Surrogate-model predictions for possibly hypothetical materials (not calculations).

scandium in copper at 650 K / ML-r2SCAN / free energy of segregation to grain boundaries: -0.81 eV